Calculated results with some random noise added

When P on Ge's site next to interstitial H in α-quartz GeO2 in P3121 is calculated with approximate HSE06 (remark: the host may rearrange around P_Ge–H_i(0)), the binding energy (positive if they attract) (between neutral defects) is 1.76 eV.

When the Ta_Zr–C_O complex in monoclinic ZrO2 is calculated with approximate HSE06 (remark: at or just beyond a band edge in HSE06), the transition level above valence band (-1/-2) is 5.24 eV.

We ran approximate HSE06 on the N_O–N_O complex in monoclinic HfO2 and found that its binding energy (positive if they attract) (N_O(-1) + N_O(-1) → N_O–N_O(-2)) is -0.18 eV.

We ran approximate HSE06 on F on O's site next to N on O's site in alpha-Al2O3 in R-3c and found that its binding energy (positive if they attract) (F_O(+1) + N_O(-1) → F_O–N_O(0)) is 0.83 eV.

When Mn_i migration in GaAs (+2 charge state, unpaired electrons: 5) is calculated with approximate r2SCAN, the migration barrier (in all three dimensions) is 0.47 eV.

We ran approximate HSE06 on N on O's site next to Sn on Ga's site in β-Ga2O3 in C2/m and found that its binding energy (positive if they attract) (Fermi level at the host's own trapped hole's level) is -2.87 eV.

When the V_C–Si_C complex in C in Fd-3m, #227 is calculated with approximate HSE06, the transition level above valence band (+1/0) is 0.35 eV.

When B on Ge's site next to a vacancy of Ge in zinc-blende SiGe in F-43m (an ordered alloy) is calculated with approximate HSE06 (remark: B_Ge–v_Ge(-2) can rearrange into a lower defect; B_Ge–v_Ge(-3) can rearrange into a lower defect; at or just beyond a band edge in HSE06), the transition level above valence band (-2/-3) is 1.64 eV.

We ran approximate HSE06 on the Re_Mo–Cl_S complex in molybdenite (MoS2) in P63/mmc, #194 (remark: the donor level of Re_Mo is probably too deep) and found that its binding energy (positive if they attract) (between neutral defects) is 0.79 eV.

We ran approximate HSE06 on the H_i–Na_Ca complex in fluorite CaF2 and found that its binding energy (positive if they attract) (Na_Ca(-1) + H_i(-1) → Na_Ca–H_i(-2)) is -0.4 eV.

We ran approximate HSE06 on the Y_Hf–Al_Hf complex in HfZrO4 in Pc, #7 (an ordered alloy) (remark: the host may rearrange around Al_Hf–Y_Hf(0)) and found that its transition level above valence band (0/-2) is 1.97 eV.

We ran approximate HSE06 on Fe on Ga's site next to interstitial Li in wurtzite GaN in P63mc and found that its binding energy (positive if they attract) (Fe_Ga(0) + Li_i(+1) → Fe_Ga–Li_i(+1)) is 0.03 eV.

When the P_Si–C_Si complex in beta-Si3N4 in P63/m, #176 is calculated with approximate HSE06, the transition level above valence band (+1/0) is 3.11 eV.

We ran approximate HSE06 on the N_i–Ti_Si complex in 4H-SiC in P63mc, #186 (remark: Ti_Si–N_i can rearrange into a lower defect; N_i can rearrange into a lower defect) and found that its binding energy (positive if they attract) (Ti_Si(0) + N_i(+1) → Ti_Si–N_i(+1)) is 0.74 eV.

When Cd on Ga's site next to Mg on Ga's site in zinc-blende GaP in F-43m is calculated with approximate HSE06, the transition level above valence band (-1/-2) is 0.02 eV.

We ran approximate HSE06 on the O_i–Se_Si complex in Si and found that its binding energy (positive if they attract) (Fermi level at the valence band's top) is 0.12 eV.

We ran approximate HSE06 on Ta on Sn's site next to a vacancy of Sn in rutile SnO2 in P42/mnm (remark: Ta_Sn–v_Sn can rearrange into a lower defect) and found that its transition level below conduction band (-2/-3) is 0.88 eV.

We ran approximate HSE06 on the Ge_Al–Ca_Al complex in AlN and found that its transition level above valence band (+1/0) is 0.82 eV.